The following values are all machine-learning estimates of the named functional's results, rather than calculations or measurements. Some random noise has been added.

For the relaxed work of separation of K(110) deposited over C at 2.25 monolayer coverage on YB6(111) (calcium hexaboride structure) (remark: this method has passed no lab check, and failed one on pairs that react), surrogate r2SCAN+rVV10 yields 0.78 J/m².
Note on a pair of adjacent defects in SiGe comprising an interstitial Ag atom and Ni on the Ge sublattice (remark: all defects neutral): pair binding energy with surrogate HSE06 is about 1.4 eV.
If you need the relaxed work of separation for Hf(0001)/Hf-ended aluminium diboride-type HfB2(0001) with an amount of Si equivalent to 0.57 ML between film and substrate (remark: not checked against measurements), surrogate r2SCAN gives about 3.9 J/m2.
For LaSi2 (ThSi2 type) on Ge(001) with an interstitial Pd atom at the interface (remark: an idealized interface), the interface segregation energy expected from surrogate r2SCAN is about -2.69 eV.
The value we adopt for the surrogate HSE06 overall binding energy of the vacancy-centred SGe3V cluster in Si (Fd-3m) (remark: all defects neutral) is 4.5 eV.
The surrogate r2SCAN value of the work of separation after relaxation for the In(101)/MgB2(10-11) (aluminium diboride structure) stack with O at a dose of 4.4e14 cm^-2 between the layers (remark: not checked against measurements) is about 0.7 J/m2.
Checked the surrogate HSE06 neutral-pair binding energy (positive when the pair is more stable than its separate neutral parts) for SiC (F-43m) containing the O_i defect and Bi substituting for Si as nearest neighbours and got about 1.81 eV.
For the relaxed work of separation (impurity left on the energetically preferred surface) for Ag(001) on C40-type NbSi2(11-21) with F at a dose of 6.0e14 cm^-2 trapped beneath the film (remark: not checked against measurements), the surrogate r2SCAN value is about 0.6 J/m2.
The surrogate r2SCAN number for the segregation energy per atom (most stable interface position minus a position inside the semiconductor) of N on a host lattice site at the interface between Ru2Si (Co2Si type) and SiGe(001) (remark: an idealized interface) is -2.3 eV.
In surrogate r2SCAN, the interfacial segregation energy associated with interstitial Hf at the plane of contact between ZrAg (relaxed from COD 1509569) and Ge(001) (remark: an idealized interface) is about -3.9 eV.
The predicted best-site segregation energy for C at an interstitial site at the interface of Zr2Si on Si(111) (remark: an idealized interface), using surrogate r2SCAN, is -2.7 eV.
For a system consisting of a substitutional Sn atom at the junction of amorphous La2O3 and Si(001) (remark: an idealized interface; a learned potential made the glass), the surrogate r2SCAN interfacial dopant segregation energy is 0.4 eV.
Based on surrogate r2SCAN, the work of separation (relaxed separated slabs minus the joined interface, per unit area, with the impurity on its preferred side) for the NiAl(110)/WB(110) (α-MoB structure) junction incorporating F at a dose of 9.8e14 cm^-2 (remark: not checked against measurements) is estimated at about 0.69 J/m².
Method: surrogate HSE06; property: neutral-pair binding energy; structure: the nearest-neighbour pair of the B vacancy and La occupying one B site in zinc-blende BAs; value: 3.28 eV.
Evaluating the association energy (energy released on pairing, with all species neutral) for the first-neighbour pair formed by interstitial Ni and one Zn atom in place of a host Ge atom in SiGe, ordered as zinc blende (the real alloy is random) with surrogate HSE06 gives 1.6 eV.
The segregation energy (dopant energy at the best interface site minus that inside the semiconductor) obtained with surrogate r2SCAN for the N interstitial at the buried interface of amorphous Dy2O3-covered SiGe(001) (remark: an idealized interface; a learned potential made the glass) is -1.2 eV.
Surrogate r2SCAN segregation energy (minimum dopant energy over interface sites minus its energy within the semiconductor) for the Sc3Si5/Ge(001) interface with the Nb_i defect (remark: an idealized interface): -2.2 eV.
We consider As on the Ge sublattice at the plane of contact between Ti5Si3 and Ge(001) (remark: an idealized interface), for which the surrogate r2SCAN segregation energy (final minus initial energy as the dopant leaves the semiconductor interior for the best interface site) is -1.7 eV.
